# Neural-network predictions for real and hypothetical materials (not first-principles results)

melt-quenched amorphous MgO–Ta2O5–TiO2 (78.7 mol% MgO, 12.4 mol% Ta2O5, 9 mol% TiO2) by ML-r2SCAN+rVV10 (remark: a learned potential made the glass) => mass per unit volume 4.9 g/cm³
melt-quenched amorphous Al46As9Se37S8 (at.%) by ML-r2SCAN+rVV10 (remark: a learned potential made the glass) => Young modulus 50 GPa
(010) monoclinic CuNbO5Ti surface (No. 4), from the bulk band edges by ML-r²SCAN => valence band maximum below the vacuum level 5.8 eV
(0001) trigonal AlGa2Y surface (No. 164) by ML-r²SCAN => surface energy 1.0 J/m²
crystalline ZrN electrode on HfSiO4, with 4.5 interfacial O atoms per nm² by ML-r²SCAN (remark: a learned potential made the glass) => unrelaxed Wad 3.2 J/m²
amorphous Al0.9N0.1O1.6 on monolayer MoSe2 by ML-r2SCAN with hybrid band edges (remark: a learned potential made the glass; this method failed a lab check) => conduction band offset (CBO, barrier for electrons) 1.6 eV
(110) tetragonal Al18Cu5GaLa6 surface (No. 99) by ML-RPBE => adsorption energy of atomic hydrogen at the GGA-RPBE level -0.4 eV
WN on ZnSe(001) by ML-r²SCAN => interfacial energy per unit area (γ_int) -0.7 J/m²
Ti2Ta2O9 on a GaN substrate by ML-r2SCAN with hybrid band edges (remark: a learned potential made the glass; this method failed a lab check) => conduction band offset (CBO, barrier for electrons) 0.9 eV
orthorhombic O5Sc2Sr2 (No. 31) by ML-r2SCAN+rVV10 => effective mass of electrons 0.9 m_e
K7RbNa4Ga4As8 (Ibam) by ML-DD-r2SCANH with spin-orbit coupling => estimated bandgap energy 1.8 eV
Rb3Sr2CaTl3O9 (C2) by ML-DD-r2SCANH with spin-orbit coupling => estimated bandgap energy 3.1 eV
rhombohedral HfN2Sr (No. 166), H interstitial (H(i)) by ML-r2SCAN with HSE06 band edges (remark: further charges may be stable) => charge-state transition level (+/0) referenced to the VBM 1.2 eV
monoclinic Pb2Pd3Si3Sn2Te13 (No. 15) by ML-r²SCAN => ε(0) 27
orthorhombic CsDyO8S2 (No. 52), at 300 K by ML-r²SCAN => monoisotopic lattice thermal conductivity 1.3 W m-1 K-1
monoclinic Bi2Pb3S6 (No. 5) by ML-r2SCAN+rVV10 => effective hole mass 0.5 m_e